{"formula": "AlFe3Pd4", "sg": "No. 47", "xc": "ML-r2SCAN meta-GGA", "predicted band gap [eV]": 0.00}